Surrogate-model predictions for real and hypothetical materials.

Formula & Symmetry & Method & Energy spacing of the two uppermost valence bands [eV] \\
\hline
N14H10Cl6U & C2/m & ML-r2SCAN+rVV10 & 0.064 \\